# Properties predicted by machine learning for real and hypothetical materials (not first-principles results)

compound & symmetry & method & remark & highest zone-center phonon frequency [cm-1] \\
\hline
Cd3In2Se6 & P-3m1 & ML-r²SCAN+rVV10 & without LO-TO splitting & 234 \\